Surrogate-model predictions

monoclinic ZrO2, Hf_Zr substitution paired with zinc substituting for zirconium by ML-HSE06 (remark: shallow levels aren't counted) → thermodynamic charge transition level (0/-1) from the valence band 1.19 eV
corundum (Al2O3), In at a site normally held by Al in the first coordination shell of a single La atom replacing Al by surrogate HSE06 (remark: shallow levels aren't counted) → +2/+1 ionization level above the VBM 0.34 eV